Machine-learning estimates, not calculations

crystal	functional	remark	ideal work of separation [J/m²]
HfTe$_{2}$ (0001) grown on Os (0001)	estimated r2SCAN+rVV10	-	1.3
Ti$_{2}$AlN (0001) grown on SrS (100)	estimated r2SCAN+rVV10	this method failed a lab check: work of separation	1.3
HfTe$_{5}$ (021) grown on LaSn$_{3}$ (110)	estimated r2SCAN+rVV10	-	1
TbMg (110) grown on B$_{13}$C$_{2}$ (01$\bar{1}$2)	estimated r2SCAN+rVV10	-	3.6
Ta (110)/PbWO$_{4}$ (001)	estimated r2SCAN+rVV10	this method failed a lab check: a work of adhesion's change between two substrates	1.9
Ba$_{3}$GeO (010) grown on MgSe (100)	estimated r2SCAN+rVV10	-	0.8
I4/mcm BaTe2(101) on P-3m1 Pd3P2S8(0001)	estimated r2SCAN+rVV10	-	0.4
NbSe$_{3}$ (001) grown on cubic CdSe (110)	estimated r2SCAN+rVV10	this method failed a lab check: work of separation	0.3
P4mm PbTiO3(100) on P-3m1 CaZn2As2(10-11)	estimated r2SCAN+rVV10	-	1.2
Nb$_{2}$C (100) grown on CuTe (001)	estimated r2SCAN+rVV10	-	1.9
Sr$_{2}$TiO$_{4}$ (001) grown on SrSnO$_{3}$ (001)	estimated r2SCAN+rVV10	-	0.9
Be (0001)/LaScO$_{3}$ (010)	estimated r2SCAN+rVV10	this method failed a lab check: a work of adhesion's change between two substrates	0.9
MoC (11$\bar{2}$0) grown on HfH$_{2}$ (101)	estimated r2SCAN+rVV10	-	3.6
NbIr (100) grown on Rb$_{2}$Se (110)	estimated r2SCAN+rVV10	this method failed a lab check: work of separation	1.3
ZrN (100) grown on SrO (100)	estimated r2SCAN+rVV10	this method failed a lab check: work of separation	0.9
Sb$_{2}$Se$_{3}$ (100) grown on PbF$_{2}$ (110)	estimated r2SCAN+rVV10	-	0.3
C2/c Bi2Se3O10(11-1) on R-3m RbSmSe2(10-14)	estimated r2SCAN+rVV10	-	0.7
BaMoO$_{3}$ (100) grown on Cu$_{3}$NbS$_{4}$ (100)	estimated r2SCAN+rVV10	this method failed a lab check: work of separation	1.4
Co$_{2}$Si (100) grown on PbTi$_{3}$O$_{7}$ (100)	estimated r2SCAN+rVV10	this method failed a lab check: work of separation	1.4
ZnSe (110) grown on Cu$_{2}$CdSnTe$_{4}$ (101)	estimated r2SCAN+rVV10	-	0.3
TiH$_{2}$ (101) grown on 4H SiC (0001)B	estimated r2SCAN+rVV10	this method failed a lab check: work of separation	3.2
Sr$_{2}$ZnN$_{2}$ (110) grown on AlInN$_{2}$ (110) [wurtzite (10-10)]	estimated r2SCAN+rVV10	-	1.3
AuSn (0001) grown on TiB$_{2}$ (0001)	estimated r2SCAN+rVV10	-	3.8
MgPd (110) grown on PdCu$_{3}$ (111)	estimated r2SCAN+rVV10	-	3
TaAs (001) grown on Dy (10$\bar{1}$1)	estimated r2SCAN+rVV10	-	3.5
FeRh (100) grown on WTe$_{2}$ (001)	estimated r2SCAN+rVV10	-	1.6
P4/mbm V3B2(100) on Fm-3m GeTe(100)	estimated r2SCAN+rVV10	this method failed a lab check: work of separation	3.5
BaMoO$_{3}$ (110) grown on Fe$_{3}$O$_{4}$ (110)	estimated r2SCAN+rVV10	-	2.9
SiSe$_{2}$ (100) grown on GaSb (100)	estimated r2SCAN+rVV10	-	0.2
Ir$_{3}$Si (101) grown on CaSb$_{2}$O$_{6}$ (11$\bar{2}$0)	estimated r2SCAN+rVV10	this method failed a lab check: work of separation	2.2
RuGa$_{2}$ (010) grown on AlN (11$\bar{2}$0)	estimated r2SCAN+rVV10	-	1.8
TiTe$_{2}$ (0001) grown on Ca$_{3}$GeO (110)	estimated r2SCAN+rVV10	this method failed a lab check: work of separation	1.1